Estimates, from a fitted model

# ML-estimated formation enthalpy [eV/atom]; ML-estimated volume per atom V₀ [Å³]
Cs2ThSn2Br10 | -1.55 36.9